Estimated by a model fitted to DFT

Q: What does estimated hybrid DFT (HSE06) give for Mo on Ga's site next to interstitial Li in beta-Ga2O3 in C2/m (remark: shallow levels aren't counted)?
A: The (4+/3+) CTL below the CBM is 3.13 eV.

Q: What does ML-predicted hybrid DFT (HSE06) give for a P–W defect pair (P_O–W_Hf) in HfZrO4 (hafnium zirconate) in Pc, #7 (compositionally ordered alloy) (remark: shallow levels aren't counted)?
A: The (4-/5-) CTL below the CBM is 0.06 eV.

Task: estimate the surrogate hybrid DFT (HSE06) result for a Sc–F defect pair (Sc_C–F_i) in 4H-carborundum (remark: shallow levels aren't counted).
Answer: (0/-) CTL below the CBM 1.35 eV

Q: What does ML-predicted hybrid DFT (HSE06) give for a C–Y defect pair (C_O–Y_In) in bixbyite diindium trioxide (remark: shallow levels aren't counted)?
A: The (4+/2+) CTL below the CBM is 0.38 eV.

Q: What does ML-predicted hybrid DFT (HSE06) give for a Fe–Co defect pair (Fe_W–Co_i) in 2H-tungsten(IV) selenide (remark: shallow levels aren't counted)?
A: The (+/-) CTL below the CBM is 0.85 eV.

Task: estimate the ML-hybrid DFT (HSE06) result for a Fe–Zr defect pair (Fe_Si–Zr_Si) in β-trisilicon tetranitride (remark: shallow levels aren't counted).
Answer: (2-/3-) CTL below the CBM 0.33 eV

Q: What does estimated hybrid DFT (HSE06) give for a Be–vacancy defect pair (Be_Al–V_Al) in alpha-aluminum(III) oxide (remark: shallow levels aren't counted)?
A: The (3+/2+) CTL below the CBM is 8.09 eV.

Task: estimate the ML-predicted hybrid DFT (HSE06) result for a Mg–O defect pair (Mg_Si–O_Hf) in hafnon (hafnium(IV) silicate) (remark: shallow levels aren't counted).
Answer: (0/-) CTL below the CBM 5.4 eV